Properties predicted by machine learning for materials that may not exist (not calculations)

ML-r²SCAN shifted to the HSE06 gap run on Cs4BaTlPt2F16 in P21 finished: direct absorption at 589 nm = 0.0 per μm
ML-r²SCAN+U shifted to the HSE06 gap run on Ni7Al2O10 in P-1 finished: direct absorption at 589 nm = 0.0 per μm